Output of a DFT surrogate (not calculations):

When interstitial N in Gd4ScU2N9 in Pnma is calculated with ML-r2SCAN with HSE06 band edges (remark: further charges may be stable), the (+/0) charge transition level above the VBM is 0.78 eV.

When O-site F (F_O) in BiVO₄ (BVO) in I4₁/a is calculated with ML-r2SCAN with HSE06 band edges (remark: further charges may be stable), the (+/0) charge transition level above the VBM is 2.15 eV.

When P on S's site in Co3InSnS2 in R-3m is calculated with ML-r2SCAN with HSE06 band edges (remark: further charges may be stable), the (+/0) charge transition level above the VBM is 0.20 eV.

When Mg-site Al (Al_Mg) in Mg₂SiGeP₄ in Pmn2₁ is calculated with ML-r2SCAN with HSE06 band edges (remark: further charges may be stable), the (+/0) charge transition level above the VBM is 1.98 eV.

When a Mg vacancy (V_Mg) in CsMgNbO₄ in C2/m is calculated with ML-r2SCAN with HSE06 band edges (remark: further charges may be stable), the (+/0) charge transition level above the VBM is 1.24 eV.

We ran ML-DD-RSH-CAM on As on In's site in B3InO6 in Cmc21 (remark: further charges may be stable) and found that its (+/0) charge transition level above the VBM is 3.23 eV.

When Cs-site Ba (Ba_Cs) in CsNaTe in P4/nmm is calculated with ML-DFT-HSE06 (remark: further charges may be stable), the (+/0) charge transition level above the VBM is 2.88 eV.

We ran ML-r2SCAN with HSE06 band edges on an interstitial H atom (Hᵢ) in Ba₂CuWO₆ in C2/m (remark: further charges may be stable) and found that its (+/0) charge transition level above the VBM is 2.69 eV.

When Cd-site In (In_Cd) in ordered Cd₀.₂₅Zn₀.₇₅S in I4̄2m is calculated with ML-r2SCAN with HSE06 band edges (remark: further charges may be stable), the (+/0) charge transition level above the VBM is 2.86 eV.

We ran ML-DFT-HSE06 on a N vacancy (V_N) in Ba(SCN)₂ (barium thiocyanate) in C2/c (remark: further charges may be stable) and found that its (+/0) charge transition level above the VBM is 2.17 eV.

When F-site O (O_F) in YF₃ (yttrium trifluoride) in Pnma is calculated with ML-DFT-HSE06 (remark: further charges may be stable), the (+/0) charge transition level above the VBM is 2.10 eV.

We ran ML-r2SCAN with HSE06 band edges on a P vacancy (V_P) in RuP₃ in P1̄ (remark: further charges may be stable) and found that its (+/0) charge transition level above the VBM is 0.95 eV.